Surrogate-model predictions

ML-r2SCAN+rVV10 run on I4/mmm zirconium dihydride (101)/Pnnm indium monosulfide (010) (remark: this method failed a lab check: work of separation) finished: work of separation = 2.14 J/m²
ML-r2SCAN+rVV10 run on R-3 antimony triiodide (0001)/F-43m aluminum phosphide (100) finished: work of separation = 0.4 J/m²
ML-r2SCAN+rVV10 run on Pm-3m ScPt3(110)/P-3m1 Zr5Te6(10-11) finished: work of separation = 2.61 J/m²
ML-r2SCAN+rVV10 run on I4/mcm dicobalt boride (110)/Fm-3m cesium zirconium chloride (111) (remark: this method failed a lab check: work of separation) finished: work of separation = 0.78 J/m²
ML-r2SCAN+rVV10 run on I41/amd tin(110)/Fm-3m calcium telluride (100) (remark: this method failed a lab check: work of separation) finished: work of separation = 0.43 J/m²
ML-r2SCAN+rVV10 run on I4/mmm K2HgO2(001) on Pnma SrSnO3(001) finished: work of separation = 0.45 J/m²
ML-r2SCAN+rVV10 run on P-3m1 neodymium oxide (01-11)/Fdd2 palladium tetrafluoride (110) finished: work of separation = 2.86 J/m²
ML-r2SCAN+rVV10 run on B-terminated aluminium diboride-type hafnium diboride (0001)–niobium(110) interface (remark: this method has passed no lab check, and failed one on pairs that react) finished: work of separation = 6.88 J/m²
ML-r2SCAN+rVV10 run on I4/mcm Cr5B3(001)/R-3m RbLaO2(10-14) (remark: this method failed a lab check: work of separation) finished: work of separation = 1.2 J/m²
ML-r2SCAN+rVV10 run on P6/mmm LaZn5(10-10) on P63/mmc AuSn(10-10) finished: work of separation = 2.24 J/m²
ML-r2SCAN+rVV10 run on P4/mcc NbTe4(100) on Pnma P2O5(100) (remark: this method failed a lab check: work of separation) finished: work of separation = 0.19 J/m²
ML-r2SCAN+rVV10 run on P6/mmm titanium diboride (10-12)/Pm-3m barium zirconate (100) (remark: this method failed a lab check: work of separation) finished: work of separation = 2.57 J/m²
ML-r2SCAN+rVV10 run on Cmce cobalt digermanide (111)/C2/m CuAl(001) finished: work of separation = 2.79 J/m²
ML-r2SCAN+rVV10 run on Nb(110) on MgWO4(−111) (wolframite structure) (remark: this method failed a lab check: a work of adhesion's change between two substrates) finished: work of separation = 2.12 J/m²
ML-r2SCAN+rVV10 run on P63/mmc Ho(0001) on Fd-3m LaNi2(111) finished: work of separation = 2.64 J/m²
ML-r2SCAN+rVV10 run on Pbcn ditungsten carbide (111)/P4/nmm TaMoN(001) finished: work of separation = 3.03 J/m²
ML-r2SCAN+rVV10 run on R-3m cesium oxide (0001)/P42/nmc hafnium oxide (001) finished: work of separation = 0.45 J/m²
ML-r2SCAN+rVV10 run on R-3c nickel carbide (11-23)/Fm-3m gold(100) finished: work of separation = 3.02 J/m²
ML-r2SCAN+rVV10 run on I4/m Zr5Te4(100) on Im-3m Fe(100) finished: work of separation = 1.94 J/m²
ML-r2SCAN+rVV10 run on Fd-3m LaPt2(100)/Fm-3m rhodium(111) finished: work of separation = 3.38 J/m²
ML-r2SCAN+rVV10 run on Fm-3m scandium dodecaboride (100)/Fd-3m NdPt2(110) finished: work of separation = 3.44 J/m²
ML-r2SCAN+rVV10 run on I4/mcm ditantalum boride (001)/Fm-3m calcium(100) finished: work of separation = 2.41 J/m²
ML-r2SCAN+rVV10 run on C2/m CuAl(11-2) on R-3c AlF3(11-20) (remark: this method failed a lab check: work of separation) finished: work of separation = 0.47 J/m²
ML-r2SCAN+rVV10 run on I41md niobium arsenide (101)/I4/mmm protactinium(110) finished: work of separation = 3.31 J/m²